Approximate values: calculated results with some random noise added.

Turning to copper diselenide (010) deposited on calcium pyroniobate (110) (remark: this method failed a lab check: a barrier's change between two metals on one substrate), the approximate r²SCAN+rVV10 with HSE06 band edges Schottky barrier height for electrons amounts to 1.02 eV.
The approximate DFT-r2SCAN energy at the top of the highest solute-atom jump for Cl migration by the vacancy mechanism in LiTaO3 (R3c, rhombohedral, on O's site, paired with a vacancy of O, charge +3) (remark: The guest and the vacancy have formal charges of one sign, so they may repel, and be kept together only by the definition) is about 0.57 eV.
The approximate HSE06 with spin–orbit coupling data give the valence-band edge of In0.25Al0.3125Ga0.4375N above that of In0.0625Al0.625Ga0.3125N for the In0.25Al0.3125Ga0.4375N–In0.0625Al0.625Ga0.3125N heterointerface, (0001) orientation, at the in-plane lattice constant of ZnO (remark: this method failed a lab check: barrier for holes) as about 0.4 eV.
As for W0.5Mo0.5S2/hafnium diselenide bilayer, the conduction-band edge of Mo0.5W0.5S2 above that of HfSe2 with approximate r²SCAN+rVV10 with HSE06 band edges comes out at about 0.8 eV.
Turning to a zinc–sulfur divacancy in zinc-blende ZnS (F-43m), the approximate DFT-HSE06 metastable charge-state transition level (+/0) referenced to the VBM amounts to about -0.45 eV.
The short answer is that the approximate DFT-r2SCAN shift in band alignment of Si0.5Ge0.5 with respect to germanium for substitutional Sn on Ge or Si sites at the Si0.5Ge0.5/Ge(001) interface (incorporated dose: 0.78x10^14 at/cm2) (remark: the alloy is an ordered stand-in) is 0.00 eV.
The approximate DFT-r2SCAN result for the grain boundary segregation energy for the lowest-energy site of W solute in Ta at 500 K is about -0.17 eV.
The short answer is that the approximate DFT-r2SCAN energy difference ΔE for As-site substitution in the first GaAs atomic layer, measured from the main interface site for AlAs on (001) GaAs with Se substitution for As at the interface (incorporated dose: 1.56x10^14 at/cm2) is 0.01 eV.
Question: For In0.5Al0.5P on (001) In0.5Ga0.5P with Bi substitution for P at the interface (incorporated dose: 1.55x10^14 at/cm2), what is the E_seg (relative to bulk In0.5Al0.5P) in approximate DFT-r2SCAN? Answer: about -0.28 eV.
The approximate DFT-HSE06 prediction for the E_seg (relative to bulk Si0.75Ge0.25) of the Si-on-Si0.75Ge0.25(001) heterojunction with Ga incorporated on an interfacial Ge or Si lattice site (incorporated dose: 1.66x10^14 at/cm2) (remark: the alloy is an ordered stand-in) is about 0.0 eV.
At the approximate DFT-r2SCAN level, the lowest calculated energy vs. the NN pair (charge +1, separation 4.77 Å) for F on O's site next to Zr on Hf's site in monoclinic HfO2 (P21/c) is -0.2 eV.
According to approximate HSE06 with spin–orbit coupling, the conduction-band edge of In0.75Al0.125Ga0.125As0.75Sb0.25 above that of Zn0.375Mg0.625Se0.375Te0.625 for the Zn0.375Mg0.625Se0.375Te0.625–In0.75Al0.125Ga0.125As0.75Sb0.25 heterointerface, (110) orientation, at the in-plane lattice constant of InAs (remark: this method failed a lab check: barrier for electrons) equals -1.2 eV.
The valence-band edge of La2SiO5 above that of Sr2NBr obtained with approximate r²SCAN+rVV10 with HSE06 band edges for lanthanum oxyorthosilicate (100) deposited on strontium nitride bromide (0001) is about -0.69 eV.
The entry for the interface of GaAs on Ge(001) records the approximate DFT-r2SCAN conduction-band edge of GaAs above that of Ge as -0.35 eV.
Estimated impurity segregation energy from the bulk for B_Si at the a-Ti0.50Si0.50/Si contact (sample 16, plane 2, site 2, neighbours: 1 Ti, 3 Si) (approximate r²SCAN (Ansatz, unrelaxed, k points: 2)): -0.30 eV.
The predicted Schottky barrier height for electrons for ScGa on O-terminated diamond(001) (remark: this method failed its lab check), using approximate r²SCAN with HSE06 band edges, is about 2.88 eV.
If you need the separation work for hexagonal cadmium selenide (11-20)/calcium metaantimonate (10-12), approximate r²SCAN+rVV10 gives about 1.06 J/m^2.
